Predictions of a model fitted to DFT for materials that may not exist.

| Crystal | Space group | System | Functional | Result |
|---|---|---|---|---|
| Ba₂Pd₂Cu | Immm | - | ML-r2SCAN | minimum principal-axis bare plasma energy ħω_p,min 2.74 eV |
| Lu₄GaTe₃ | P2/c | neutral Te vacancy | ML-r2SCAN+D4 | net moment change per monovacancy (ΔM_vac) 0.000 μB |
| ErCu₄Ag | F-43m | - | ML-r2SCAN | phonon contribution to the Helmholtz free energy (T = 50 K) 26.1 meV per atom |
| K2TiTe3 | Cmc21 | - | ML-r2SCAN | m_h* (DOS) 1.51 m_0 |